Formula  Symmetry  System  Functional  Result
Na₄CoIr₃S₈  R-3m, No. 166  -  ML-DFT-r2SCAN  energy separation to the next conduction band of the same spin 0.14 eV
Mg₅Zn₄Au₇  I4mm, No. 107  -  ML-DFT-r2SCAN  quasi-static Q_LSPR (−ε_1/ε_2) at 633 nm 1.46
SrCuZn2F8  P-1  -  ML-r2SCAN shifted to the HSE06 gap  birefringence at 589 nm 0.050
Sn2IrTe2  Ibam  -  ML-DFT-r2SCAN  Fermi-surface rms average of v_F 4.39 ×10⁵ m/s
BaSmPt4  F-43m  -  ML-DFT-r2SCAN  R at the reflectance dip 46.3 %
TlMn(CO3)F  P-6c2  -  ML-r2SCAN+U and HSE06  frequency of the highest polar LO mode 1488 1/cm
Tl₉Br₆Cl₂F  P1, No. 1  -  ML-r2SCAN+rVV10  C66 6.6 GPa
La3GdMg5Zn15Ag16  I-4m2  -  ML-DFT-r2SCAN  solar-weighted absorptance of an optically thick sample 27.3 %
orthorhombic BaNb₂O₆(001) deposited on monoclinic ScAl₃N₄(010) [wurtzite (11-20)]  -  -  ML-r2SCAN+rVV10 with HSE06 band edges  conduction band discontinuity ΔE_c (positive if higher in BaNb₂O₆) -2.30 eV
Mg4PtGa5  P4/mmm  -  ML-DFT-r2SCAN  interband contribution to ε_2 at 1.5 eV 25.9
interface of Al₀.₃₇₅Ga₀.₆₂₅As₀.₆₈₇₅P₀.₃₁₂₅ with In₀.₅Al₀.₅As₀.₃₁₂₅P₀.₆₈₇₅, (001) orientation, at the in-plane lattice constant of InAs₀.₂₅P₀.₇₅  -  -  ML-HSE06 + SOC  estimated energy gap of In₀.₅Al₀.₅As₀.₃₁₂₅P₀.₆₈₇₅ 1.70 eV
LuY2Ga3O9  Cmc21  -  ML-r2SCAN + SOC  spin-splitting energy ΔE (CB) 0.0 meV
ErPdTl  P-62m, No. 189  -  ML-DFT-r2SCAN  C33 111 GPa
PdAu₂Zn  P4mm, No. 99  -  ML-DFT-r2SCAN  visible light transmission (VLT) through a 10 nm film 41.6 %
MgMoO₃  P2₁/m, No. 11  -  ML-r2SCAN+U  relative change in magnetic moment per unit volumetric strain, (dM/M)/(dV/V) 0.25
GeCo₃Al₂  P4/mmm, No. 123  -  ML-DFT-r2SCAN  mass per unit volume 7.34 g/cc
Zn3Al2O6  R3  -  ML-DFT-r2SCAN  h⁺ polaron eff. mass 10.9 mₑ
Ag2TbAlO4  P-3m1  at 300 K  ML-DFT-r2SCAN  median phonon lifetime (heat-carrying modes) 8.0 ps
Ca₃Si₄  Immm, No. 71  -  ML-DFT-r2SCAN  plasma frequency along the direction where it is highest 4.71 eV
BaZnVO4F  C2/c  -  ML-DFT-r2SCAN  ZPE 61.2 meV atom⁻¹
HoAu2In  Fm-3m  -  ML-DFT-r2SCAN  Fermi-surface rms average of v_F 9.6 ×10⁵ m/s
Ge3Te3Se8  C2/c  at 300 K  ML-r2SCAN+rVV10  percent of lattice heat conduction due to interband phonon tunneling 19.2
Sr₂H₃CPO₃Cl₂  P-1, No. 2  -  ML-r2SCAN+rVV10 shifted to the HSE06 gap  direct absorption coefficient at 589 nm 0.0 per μm
Ti₁₅Mn₁₆V₅Sn₃GeH₁₆  I-4m2, No. 119  -  ML-DFT-r2SCAN  wavelength of the dip in R(λ) 496 nm